Crystal & Space group & Case & Functional & Remark & Result \\
\hline
ordered Hf0.5Zr0.5O2 & P-1 & oxygen vacancy hopping, ion charge: -2, path: the easiest & ML-HSE06 on a learned potential's paths & - & barrier height for migration 0.79 eV \\
monolayer PdS2 on TiS2 & - & - & ML-r2SCAN+rVV10 with HSE06 band edges & this method failed a lab check & electron Schottky barrier 1.59 eV \\
Al0.75Ga0.25P/In0.125Al0.4375Ga0.4375P on Ge(110) & - & - & ML-HSE06 + spin-orbit coupling & this method failed a lab check & conduction band lineup (In0.125Al0.4375Ga0.4375P measured from Al0.75Ga0.25P) 0.19 eV \\
SnCuSi & Pnma & (201) surface & ML-DFT (r2SCAN) & - & specific surface energy 0.63 J/m^2 \\
amorphous Si0.88Mg0.12O1.88 & - & - & ML-r2SCAN+rVV10 & a learned potential made the glass & volumetric mass density 2.31 g/cc \\
F6 H1 In1 Sn1 & C2 & - & ML-hybrid DFT (HSE06) & - & high-frequency dielectric constant 2.41 \\
BaBiSe3 (barium bismuth selenide) & P212121 & - & ML-r2SCANh & - & ΔEf -1.21 eV per atom \\
Zr3In3Cu3Te10 (zirconium indium copper telluride) & C2 & - & ML-DFT (r2SCAN) & - & static dielectric constant κ 30.8 \\
film of niobium-tin (100) [Pm-3n] on tin dioxide (110) [P42/mnm], lattice match 2 & - & - & ML-r2SCAN+rVV10 with HSE06 band edges & this method failed a lab check & electron Schottky barrier -0.46 eV \\
V2NbSi2 (vanadium niobium silicide) & C2/m & - & ML-DFT (r2SCAN) & - & bulk modulus K 188 GPa \\
Sr2ZnRhO6 (strontium zinc rhodium oxide) & R-3 & - & ML-DFT (r2SCAN) & - & elastic shear modulus 46.8 GPa \\
Cs1 Mg1 O4 Sn1 Tl1 & R3 & interstitial sodium (Na_i) & an ML model of the study of a defect (r2SCAN, against HSE06's band edges) & further charges may be stable & formation energy of the defect with the Fermi level at mid-gap, under growth conditions that favour it 0.87 eV \\